According to ML-DFT-HSE06, Cs4SeS5 in P3121 has a high-frequency dielectric constant of 3.54.